Within ML-r²SCAN+rVV10 shifted to the HSE06 gap, C6H4B2O4 [Pbca] is found to have a predicted onset–gap separation (E_onset − E_gap) of 0.062 eV.
monoclinic Sc4CAs [C2/c] was studied in ML-r²SCAN, where its elastic modulus (E) equals 114 GPa.
the interface of AlxGa1−xAs (x = 0.3125) with InxGa1−xP (x = 0.375) on AlAs0.875P0.125(001) was studied in ML-HSE06+SOC, where its predicted band gap of the first layer equals 1.74 eV.
Within ML-r²SCAN, KBe2NiP [Cm] is found to have a smallest principal value of unscreened ħω_p of 0.78 eV.
glassy HfO2-ZnO-SrO-Ga2O3 (molar ratio 61.5:21.5:14.4:2.6) was studied in ML-r²SCAN with HSE06's shift (remark: a learned potential made the glass; this method failed a lab check), where its n(633 nm) equals 2.000.
Within ML-r²SCAN, orthorhombic BaPdHfSe3 [Cmcm] is found to have a predicted smallest direct gap including spin–orbit coupling (SOC) of 0.23 eV.
Within ML-r²SCAN+U shifted to the HSE06 gap, orthorhombic NiYAlO4 [Imma] is found to have an absorption coefficient at 589 nm from direct transitions of 0.0 per μm.
Within ML-r²SCAN+SOC, KSrMgSb [F-43m] is found to have a r2SCAN+SOC band gap of 0.35 eV.
Within ML-r²SCAN+U, Na3UIn3Mo2I18 [P-31c] is found to have a predicted smallest direct band-gap energy Eg,dir of 0.92 eV.
Within ML-r²SCAN, hexagonal Ir2CuGa2Si [P-6m2] is found to have a σ_abs/V for a small spherical nanoparticle in water at λ = 400–700 nm of 17.5 μm²/μm³.
tetragonal ZrNi6Ge7Os [I4mm] was studied in ML-r²SCAN, where its elastic constant C33 equals 280 GPa.
Within ML-r²SCAN, tetragonal Mo2NiRe [I4/mmm] is found to have an imaginary part of the interband dielectric function at 5 eV of 13.9.